Surrogate-model predictions

{"compound": "Fm-3m Ag(111) on Pbam Y4C5(110)", "method": "ML-r²SCAN+rVV10", "work of separation [J/m²]": 1.7}
{"compound": "orthorhombic Ag3Sn(100) on top of rhombohedral PdCoO2(0001)", "method": "ML-r²SCAN+rVV10", "work of separation [J/m²]": 3.4}